Predictions of a model fitted to DFT for materials that may not exist.

Task: estimate the ML-r2SCAN meta-GGA result for a neutral Ga vacancy in BiGaTeO$_6$ (P312) (Ga-rich).
Answer: formation energy 8.91 eV

Task: estimate the ML-r2SCAN meta-GGA result for a neutral Bi vacancy in Ca2Bi2O2Te3 (C2/m) (Bi-rich).
Answer: formation energy 2.66 eV

Task: estimate the ML-r2SCAN meta-GGA result for a neutral B vacancy in AcYSiB$_4$ (I$\bar{4}$2m) (B-rich).
Answer: formation energy 1.86 eV

Task: estimate the ML-r2SCAN meta-GGA result for a neutral C vacancy in Sc$_4$Mn$_2$C (Fd$\bar{3}$m) (C-rich).
Answer: formation energy 1.48 eV

Task: estimate the ML-r2SCAN meta-GGA result for a neutral C vacancy in Zr$_2$TiC$_3$ (P$\bar{3}$m1) (C-rich).
Answer: formation energy 0.57 eV

Q: What does ML-r2SCAN meta-GGA give for a neutral O vacancy in CaCuV$_2$O$_7$ (P2$_1$/c) (O-rich)?
A: The formation energy is 3.10 eV.

Task: estimate the ML-r2SCAN meta-GGA result for a neutral Ge vacancy in Ba$_3$GeO$_5$ (I4/mcm) (Ge-rich).
Answer: formation energy 9.20 eV

Q: What does ML-r2SCAN+rVV10 give for a neutral Cl vacancy in Na$_4$SnCl$_6$ (R$\bar{3}$c) (Cl-rich)?
A: The formation energy is 3.91 eV.

Q: What does ML-r2SCAN meta-GGA give for a neutral Sb vacancy in USb5 (F-43m) (Sb-rich)?
A: The formation energy is 0.88 eV.

Q: What does ML-r2SCAN meta-GGA give for a neutral Pd vacancy in Pt$_2$PdGe (C2/m) (Pd-rich)?
A: The formation energy is 0.85 eV.

Q: What does ML-r2SCAN meta-GGA give for a neutral N vacancy in HfZrSnN (P$\bar{6}$m2) (N-rich)?
A: The formation energy is 3.82 eV.

Task: estimate the ML-r2SCAN+rVV10 result for a neutral S vacancy in U$_2$SO$_7$ (Pmn2$_1$) (S-rich).
Answer: formation energy 4.04 eV

Task: estimate the ML-r2SCAN meta-GGA result for a neutral La vacancy in LaMg$_2$Ni$_9$ (R$\bar{3}$m) (La-rich).
Answer: formation energy 3.77 eV

Task: estimate the ML-HSE06 hybrid DFT result for a neutral O vacancy in LaBi$_3$Mo$_6$O$_{24}$ (I2$_1$3) (O-rich).
Answer: formation energy 4.14 eV

Q: What does ML-r2SCANh give for a neutral Ni vacancy in zirconium nickel tin (ZrNiSn) (F$\bar{4}$3m) (Ni-rich)?
A: The formation energy is 2.13 eV.

Q: What does ML-r2SCAN+rVV10 give for a neutral La vacancy in La$_3$CBr$_5$ (P$\bar{1}$) (La-rich)?
A: The formation energy is 2.84 eV.

Q: What does ML-r2SCAN meta-GGA give for a neutral In vacancy in Mg$_2$MnIn$_2$Ga$_3$Ni$_4$ (Cmcm) (In-rich)?
A: The formation energy is 1.50 eV.

Q: What does ML-r2SCAN+rVV10 give for a neutral Se vacancy in AgTbSe$_2$ (I$\bar{4}$2d) (Se-rich)?
A: The formation energy is 3.01 eV.

Task: estimate the ML-r2SCAN+rVV10 result for a neutral Te vacancy in Cu$_3$Ga$_3$Te$_4$Se$_2$ (C2) (Te-rich).
Answer: formation energy 2.54 eV

Task: estimate the ML-r2SCAN meta-GGA result for a neutral O vacancy in In$_3$PdSi$_2$O$_{11}$ (Pnnn) (O-rich).
Answer: formation energy 0.33 eV

Task: estimate the ML-r2SCAN meta-GGA result for a neutral Se vacancy in La$_4$Sn$_2$O$_7$Se$_3$ (I4$_1$/amd) (Se-rich).
Answer: formation energy 1.93 eV

Task: estimate the ML-r2SCAN meta-GGA result for a neutral O vacancy in BaRhO3 (Cmcm) (O-rich).
Answer: formation energy 2.52 eV

Q: What does ML-r2SCAN meta-GGA give for a neutral Mg vacancy in Mg$_5$Au$_4$Ge (P4/mmm) (Mg-rich)?
A: The formation energy is 1.05 eV.

Task: estimate the ML-r2SCAN meta-GGA result for a neutral O vacancy in Sc$_2$TiO$_5$ (C2/c) (O-rich).
Answer: formation energy 6.05 eV